formula  space group  case  theory  result
Sc2TeS2  Fddd  neutral S vacancy, S-rich  ML-DFT-r2SCAN  ΔEf 3.99 eV
monoclinic Mn₂Ni₃Si₃  P2₁/m, monoclinic  -  ML-DFT-r2SCAN  bare plasma frequency ωpl 2.32 eV
K2CuHgF6  P21/c  -  ML-DFT-HSE06  total (electronic + ionic) dielectric constant 8.2
La6Au3Rh  P21/m  (20-1) surface  ML-RPBE  S adsorption energy (RPBE) -3.24 eV
rhombohedral LiTiV₂F₁₅  R3c, rhombohedral  -  ML-r2SCAN+U+rVV10  effective mass of holes 18.9 m₀
rhombohedral Ti₂RuNiSb₂  R3m, rhombohedral  -  ML-DFT-r2SCAN  predicted VBM–CBM gap 0.68 eV
tetragonal Hf₄Sc₂V₆C₉  P4̄m2, tetragonal  -  ML-DFT-PBEsol  intrinsic resistivity at 300 K 39.8 uOhm cm
rhombohedral Y₃O₃F₃  R3̄c, rhombohedral  -  ML-DFT-HSE06  predicted VBM–CBM gap 6.82 eV